Ba2ScInSe5 (space group P1) | ML-r2SCAN and r2SCAN+rVV10 | high-frequency dielectric constant 6.36
Bi1 S6 Y3 (space group P2_1/m, No. 11) | ML-r²SCAN | high-frequency dielectric constant 7.45
Dy4 Ga1 S9 Sb1 (space group Aea2, No. 41) | ML-r²SCAN | clamped-ion permittivity ε_∞ computed with the r2SCAN functional 7.08
Fe2 O6 Pb1 Ti1 (space group Cc, No. 9) | ML-HSE | high-frequency dielectric constant 5.89
Br3 Cl3 K8 O1 (space group R-3m, No. 166) | ML-r2SCAN and r2SCAN+rVV10 | high-frequency dielectric constant 2.35
Al4 O12 Si3 (space group P-1, No. 2) | ML-r²SCAN | clamped-ion permittivity ε_∞ computed with the r2SCAN functional 2.95
Li3Nd3W2O12 (space group Ia-3d) | ML-r²SCAN | high-frequency dielectric constant 4.25
Ge1 Hf2 O8 Si1 (space group I-4, No. 82) | ML-r²SCAN | high-frequency dielectric constant 4.17
Al3 Ga9 O17 (space group P-1, No. 2) | ML-r²SCAN | clamped-ion permittivity ε_∞ computed with the r2SCAN functional 3.67
niobium dioxide bromide (space group Pnma, No. 62) | ML-r²SCAN | clamped-ion permittivity ε_∞ computed with the r2SCAN functional 4.93
C2 Gd2 O7 (space group P4_12_12, No. 92) | ML-r2SCAN and HSE06 | high-frequency dielectric constant 3.16
potassium bromate (space group R3m, No. 160) | ML-r²SCAN | high-frequency dielectric constant 2.75